Estimated by a model fitted to DFT

ferroelectric orthorhombic hafnium oxide, C–Fe complex (C_O–Fe_Hf); estimated HSE (remark: shallow levels aren't counted); (−3/−4) transition level above the valence band: 4.05 eV
monoclinic zirconia [No. 14], Mg–C complex (Mg_Zr–Cᵢ); ML-HSE (remark: shallow levels aren't counted); (+2/−1) transition level above the valence band: 3.35 eV